orthorhombic Cu2MnSnS4 in Pmn2_1, #31 / ML-r2SCAN and PBEsol+U / electronic permittivity: 9.8
hexagonal Ca12Sn4As4Se5O5 in P6_3/mmc, #194 / ML-r2SCAN meta-GGA / electronic permittivity by r2SCAN: 8.01
orthorhombic CaAg2GeSe4 in Pmn2_1, #31 / ML-HSE06 hybrid DFT / electronic permittivity: 5.93
perovskite HoGaO3 / ML-HSE06 hybrid DFT / electronic permittivity: 3.98
hexagonal MgTiS2 in P6_3/mmc, #194 / ML-r2SCAN and HSE06 / electronic permittivity: 11.3
CdKBr3 in Pnma / ML-HSE06 hybrid DFT / electronic permittivity: 3.36
rhombohedral Cu3TaTeS3 in R3m, #160 / ML-r2SCAN and r2SCAN+rVV10 / electronic permittivity: 6.47
monoclinic Ba3SrDy2Ta2O12 in P2_1/m, #11 / ML-r2SCAN meta-GGA / electronic permittivity: 4.25
SrCaBr2F2 in P-1 / ML-r2SCAN meta-GGA / electronic permittivity by r2SCAN: 2.90
trigonal KNaTeO3·3H2O in P31c, #159 / ML-HSE06 hybrid DFT / electronic permittivity: 2.51
rhombohedral Dy2MgMn5O9 in R-3c, #167 / ML-PBE0 / electronic permittivity: 4.03
LiBe2InTe4 in I-4 / ML-HSE06 hybrid DFT / electronic permittivity: 6.86